MnGa2O4 (manganese gallium oxide) (#141), 300 K | ML-r2SCAN | κ_lat without phonon-isotope scattering 13.0 W/m-K
UBa3Co6O19 (#146), neutral oxygen vacancy, in the oxygen-rich limit | ML-r2SCAN | defect formation energy 0.38 eV
interface between Pt5Ga3 and Si(111) | ML-r2SCAN | interfacial energy γ -0.35 J m⁻²
monolayer GeSe/Cu(111) | ML-r²SCAN+rVV10 | work of separation without relaxation 1.21 J m⁻²